# Surrogate-model predictions for real and hypothetical materials (not simulated directly)

We ran ML-r2SCAN on YBaIn3 (space group I-4m2) and found that its E_form is -0.57 eV atom⁻¹.
We ran ML-r2SCAN on CaCe2B3Pt6Rh3 (space group Cm) and found that its incompressibility is 174 GPa.
When Y diffusing interstitially in YCrSeO6 (space group P-31c) (ion charge: 1, path: the easiest) is calculated with ML-r2SCAN+U on a learned potential's paths, the migration barrier E_m is 2.23 eV.
We ran ML-HSEsol on Cu2EuSnTe2Se2 (space group Fmm2) and found that its estimated energy band gap is 0.37 eV.
We ran ML-r2SCAN with HSE06 band edges on Cr_{Cs} in Cs2Sn(IO3)6 (space group R-3) (remark: further charges may be stable) and found that its charge-state transition level (1+/0) referenced to the VBM is 2.93 eV.
When Ga4N2Te3 (space group P2_1/c) is calculated with ML-r2SCAN+rVV10, the effective mass of electrons is 0.41 m_e.
When the monolayer HfS2/NiAl(110) interface is calculated with ML-r2SCAN+rVV10 with HSE06 band edges (remark: this method failed a lab check), the n-type Schottky barrier height is 0.31 eV.
We ran ML-r2SCAN+rVV10 with HSE06 band edges on Im-3m Cr(110) on R-3m KSmS2(0001) (remark: this method failed a lab check; 4f levels left out) and found that its n-type Schottky barrier height is 2.82 eV.
We ran ML-r2SCAN+rVV10 on cubic CaSe(100)/cubic AlAs(110) (remark: this method failed a lab check) and found that its work of separation is 0.37 J/m^2.
We ran ML-r2SCAN+rVV10 on Ta(110) on VSi-ended V3Si(001) (A15 structure) (remark: this method failed a lab check) and found that its work of separation is 4.82 J/m^2.
We ran ML-r2SCAN, quasi-harmonic to first order on FeCo2ZnC (space group C2/m) and found that its α_V/3 at room temperature (r2SCAN) is 10.8 10⁻⁶/K.
When C8H8ClNO (space group Cc) is calculated with ML-HSE06, the estimated energy band gap is 4.15 eV.
We ran ML-r2SCAN with HSE06 band edges on the Mg3La/InAlP2(110) interface (remark: this method failed a lab check) and found that its n-type Schottky barrier height is 0.85 eV.
We ran ML-r2SCAN on Ni2IrZn (space group Pmm2) and found that its E_form is -0.10 eV atom⁻¹.
We ran ML-r2SCAN on the (11-20) surface plane of Co2V3CuAl6 (space group P-3m1) and found that its E_surf is 1.94 J/m^2.
We ran ML-r2SCAN on the (100) surface plane of BiOF (space group Pnma) and found that its E_surf is 0.38 J/m^2.
When the (100) surface plane of YGeO3 (space group Pnma) is calculated with ML-r2SCAN, the E_vac − E_VBM is 5.60 eV.
We ran ML-HSE06 on the (001) surface plane of GaAsO4 (space group C222_1) (from the bulk band edges) and found that its E_vac − E_VBM is 9.99 eV.
We ran ML-r2SCAN+rVV10 on Ag2ScNpSe4 (space group P2/m) and found that its effective mass of electrons is 1.17 m_e.
When the (001) surface plane of KIn5Pt2 (space group Immm) is calculated with ML-r2SCAN+rVV10, the vacuum work function is 3.03 eV.
We ran ML-r2SCAN+rVV10 on monolayer MoSSe (Se side down) on Ti3C2Cl2 and found that its unrelaxed work of separation W_sep is 0.29 J/m^2.
When CrPt12In3 (space group P4/mmm) is calculated with ML-r2SCAN, the ħω_p is 3.57 eV.
When neutral V_{Bi} in YBi (space group Fm-3m) (Bi-rich limit) is calculated with ML-r2SCAN+rVV10, the E_f is 3.52 eV.
When the (110) surface plane of YPt2Sn (space group Fm-3m) is calculated with ML-r2SCAN, the vacuum work function is 3.54 eV.
We ran an ML model of the study of a defect (r2SCAN+rVV10, against HSE06's band edges) on interstitial H in BiRhTe (space group P213) (remark: further charges may be stable) and found that its defect formation energy E_f (E_F at midgap, most favorable chemical potentials) is 1.15 eV.
We ran ML-r2SCAN on the ScP/6H-SiC(000-1) interface and found that its interface energy E_int is 2.11 J/m^2.
When Sc8C3As2 (space group C2/m) is calculated with ML-r2SCAN, the incompressibility is 93 GPa.
We ran ML-r2SCAN on YZr2Ni9 (space group P3_121) and found that its estimated energy band gap is 0.00 eV.
When Nb3Pb on ZnS(001) is calculated with ML-r2SCAN with HSE06 band edges (remark: this method failed a lab check), the n-type Schottky barrier height is 1.29 eV.
When Ba4NbPN6 (space group P1) is calculated with ML-r2SCAN+rVV10, the effective mass of electrons is 1.32 m_e.
We ran an ML model of a dielectric-dependent hybrid+SOC on the β-In0.5Ga1.5O3–β-AlIn0.5Ga0.5O3 heterointerface, coherently strained to (010)-oriented β-Ga2O3 (remark: this method failed a lab check) and found that its valence-band edge of β-In0.5Ga1.5O3 above that of β-AlIn0.5Ga0.5O3 is 0.09 eV.
We ran ML-r2SCAN on crystalline Re on HfO2, with 7 interfacial O atoms per nm² (remark: a learned potential made the glass) and found that its unrelaxed work of separation is 1.85 J/m^2.